Output of a DFT surrogate for known or invented materials.

Bi2O2Te (P-3m1) | ML-r2SCAN | static εr: 122